1. diamond(110) with a Pd2B overlayer: ML-r2SCAN areal energy density of the interface 4.25 J/m^2
2. cesium cadmium chloride (CsCdCl3) in R-3m, rhombohedral, 300 K: ML-r2SCAN κL (isotopically pure) 0.62 W/mK
3. Mg5SiSb in P4/mmm, tetragonal: ML-r2SCAN bulk modulus B0 49.2 GPa
4. C2/m PaOBr3(10-1) on Cmcm AgCuS(110), fit 2: ML-r2SCAN+rVV10 with HSE06 band edges valence band offset of the film with respect to the substrate -2.24 eV
5. CsBaTiTaO6 in P4/nmm, tetragonal: ML-r2SCAN ion-clamped dielectric constant (r²SCAN) 4.86
6. Co(0001) on LaAlO3(10−14) (rhombohedral perovskite structure): ML-r2SCAN+rVV10 with HSE06 band edges n-SBH 1.56 eV
7. iron(110) on top of zirconia(210) (polar orthorhombic hafnia structure): ML-r2SCAN+rVV10 with HSE06 band edges n-SBH 1.75 eV
8. CaEr7I2Cl21 in R-3c, rhombohedral: ML-r2SCAN, without spin-orbit coupling, over all directions electron band mass 3.1 m₀
9. NiZr2S4 in C2/m: ML-r2SCAN bulk modulus B0 81 GPa
10. ScNbCu4I2O5 in P1, triclinic: ML-r2SCAN (remark: without LO-TO splitting) ω_max(Γ) 775 cm-1
11. amorphous Hf90Al5Zr5 oxide: ML-r2SCAN+rVV10 (remark: a learned potential made the glass) volumetric mass density 9.10 g cm⁻³
12. CaTiSiO5 in C2/c, P on Si's site: ML-r2SCAN with HSE06 band edges (remark: further charges may be stable) donor level (1+/0) above Ev 4.01 eV
13. Mn4Al2Sn18O3 in C2: ML-r2SCAN E_f -0.31 eV/atom
14. LuYCr2O8 in F222, orthorhombic: ML-r2SCAN+U hole eff. mass 5.4 m₀
15. c-BN(110) with a TiGa3 overlayer: ML-r2SCAN with HSE06 band edges (remark: this method failed a lab check) n-SBH 2.88 eV
16. molybdenum(111)/1L-MoSSe (Se side down) junction: ML-r2SCAN+rVV10 rigid work of separation 1.58 J/m^2
17. InAlP2(001) with a ScGa3 overlayer: ML-r2SCAN with HSE06 band edges (remark: this method failed a lab check) n-SBH 0.88 eV
18. Cu3Au(111) on top of lanthanum aluminate (11−20) (rhombohedral perovskite structure): ML-r2SCAN+rVV10 with HSE06 band edges n-SBH 1.72 eV
19. Sn2MoUS6 in C2/m, monoclinic: ML-r2SCAN+rVV10 E_f -0.91 eV/atom
20. indium arsenide (001) with a NbIr3 overlayer: ML-r2SCAN with HSE06 band edges (remark: this method failed a lab check) n-SBH -0.28 eV
21. chromium (Cr) in Im-3m, cubic, dilute Al solute: ML-r2SCAN heat of solution with respect to the pure elemental solute -0.40 eV
22. aluminum arsenide (100) [F-43m]/potassium bromate (11-20) [R3m] heterointerface: ML-r2SCAN+rVV10 with HSE06 band edges valence band offset of the film with respect to the substrate 2.78 eV
23. BeB2O4 in P21/m, monoclinic, temperature: 300: ML-r2SCAN direction-averaged phonon thermal conductivity of the isotopically pure crystal at 300 K from the Boltzmann transport equation with r2SCAN 105 W/mK
24. Pb3Ge2O7 in R-3c, rhombohedral: ML-HSE06 predicted electronic band gap 3.72 eV
25. non-crystalline 86P2O5-14Ta2O5 (mol%): ML-r2SCAN with HSE06's shift (remark: a learned potential made the glass; this method failed a lab check) predicted Tauc-plot optical bandgap 5.37 eV
26. LaCrS3 in R-3, rhombohedral, (0001)-oriented surface, from the bulk band edges: ML-r2SCAN E_vac − E_VBM 4.91 eV
27. K2PrSbS4 in C2, monoclinic: ML-r2SCAN and r2SCAN+rVV10 static k value 16.5
28. amorphous C54Mg19F27 at 1.859 g/cm³: ML-r2SCAN+rVV10 (remark: a learned potential made the glass) Young's modulus (Y) 104 GPa
29. CaPdCu in Pnma, orthorhombic: ML-r2SCAN bulk modulus B0 77 GPa
30. silicon carbide (100) [F-43m]/gallium antimonide (110) [F-43m] heterointerface: ML-r2SCAN+rVV10 with HSE06 band edges valence band offset of the film with respect to the substrate -1.54 eV
31. YCo6P4 in P-6m2, hexagonal, (10-10)-oriented surface: ML-r2SCAN electron work function 3.89 eV
32. Ba3P3O10Cl in Pca21: ML-r2SCAN hole eff. mass 12.8 m₀